These calculated values have been blurred a little, so none is exact

3C-silicon carbide, silicon-vacancy-assisted migration of silicon-site selenium, 1+ charge state, unpaired electrons: 1 | approximate DFT-HSE06 | migration barrier for 3D diffusion: 6.89 eV
m-hafnium dioxide, Zr_Hf–Mg_Hf pair | approximate DFT-HSE06 | Eb (neutral defects, positive means attraction): -0.02 eV